Surrogate-model predictions

cubic LuRh2(110) on top of orthorhombic GdAlO3(001) by ML-r2SCAN+rVV10 (remark: this method failed a lab check: work of separation) → work per unit area to separate the interface into two free surfaces 2.21 J/m2
tetragonal FePt(001) on top of tetragonal MgF2(101) by ML-r2SCAN+rVV10 (remark: this method failed a lab check: work of separation) → work per unit area to separate the interface into two free surfaces 0.86 J/m2